These calculated values have been blurred a little, so none is exact.

The transition level above valence band (+2/0) obtained with approximate DFT-HSE06 for a vacancy of As next to interstitial H in zinc-blende AlAs (F-43m) is about 0.97 eV.
The approximate DFT-HSE06 prediction for the transition level above valence band (+1/0) of Ag on Si's site in diamond cubic Si (Fd-3m) is about 0.3 eV.
For B on N's site next to N on B's site in h-BN (P63/mmc), the transition level above valence band (0/-2) expected from approximate DFT-r2SCAN is 2.78 eV.
For the Cl_C–Hᵢ pair in 4H-silicon carbide (remark: Cl_C–H_i(+4) may not be converged), we find the approximate DFT-r2SCAN transition level above valence band (+4/+2) to be about -0.02 eV.
For the W_Hf–Oᵢ pair in HZO (No. 7, ordered alloy), we find the approximate PBE0 transition level above valence band (-1/-2) to be about 4.13 eV.
The transition level above valence band (+3/+2) for the Ga_Al–V_N pair in wurtzite aluminum nitride, according to approximate DFT-r2SCAN, is about 0.0 eV.
Evaluating the transition level above valence band (0/-1) for the B_Ge–N_Ge pair in diamond-cubic germanium with approximate DFT-r2SCAN gives 0.4 eV.
Here the transition level above valence band (+2/+1) for the N_O defect in zirconium orthosilicate (No. 141) is given by approximate DFT-r2SCAN as about -0.2 eV.
